These calculated values have been blurred a little, so none is exact.

Result for the (Zr_La + F_O) complex in A-lanthana, approximate hybrid DFT (HSE06) level, pair binding energy (> 0 is attractive) for F_O[+1] + Zr_La[-1] → (F_O-Zr_La)[0]: 0.12 eV.
Density functional theory with approximate r²SCAN+rVV10 puts the work per unit area to separate the interface into two free surfaces for Pm-3m TiIr3(100) on Pa-3 RuS2(100) (remark: this method failed a lab check: work of separation) at 3.10 J/m2.
Approximate DFT (r2SCAN) | a Σ3(112) grain boundary in Mo with O in hole 2 and O for its tight atom, in a 2-fold cell | segregation energy per point defect | -1.7 eV
The value we adopt for the approximate r²SCAN+rVV10 work per unit area to separate the interface into two free surfaces of tetragonal Y2BiO2(001)/rhombohedral MgB9N(0001) (remark: this method failed a lab check: work of separation) is 1.97 J/m2.
Using approximate DFT (r2SCAN), we find that the E_m (3D, upper bound) for interstitial C (C_i) diffusion in GeO2 (germania) (P42/mnm, rutile, q = +4) is 2.77 eV.
Checked the approximate HSE06 + spin-orbit coupling segregation energy relative to the bulk for a-Ti0.50Si0.50/Si interface model 10 with Sb_Si in plane 2 (site 2, 4 Si in the first shell) and got -0.58 eV.
In the approximate hybrid DFT (HSE06) description of the (O_P + C_P) complex in InP (indium phosphide), the pair binding energy (> 0 is attractive) for neutral defects is about 1.5 eV.
For reference, the approximate r²SCAN (VASP, relaxed, spin orbit: False) segregation energy relative to the bulk for In for Si in plane 3 (site 4, with 4 Si as neighbours) at a contact of amorphous Ti0.62Si0.38 on Si, sample 1 is -0.98 eV.
Next is the Os/ZnO(10-10) metal-semiconductor junction (remark: this method failed its lab check), where approximate r²SCAN with HSE06 band edges puts the Schottky barrier height for holes at 2.35 eV.
The approximate hybrid DFT (HSE06) result for the pair binding energy (> 0 is attractive) for neutral defects of the (Cu_Ga + B_Ga) complex in GaAs (gallium arsenide) is -0.22 eV.
For N in place of As at the interface of Al0.25Ga0.75As on GaAs(001) (1.56×10¹⁴ per cm²), we find the approximate DFT (r2SCAN) bulk-to-interface segregation energy ΔE_seg (Al0.25Ga0.75As bulk reference) to be about -0.03 eV.
Approximate r²SCAN+rVV10 predicts the work per unit area to separate the interface into two free surfaces for P212121 As2O5(100) on P21/c NdS2(011) to be 1.95 J/m2.
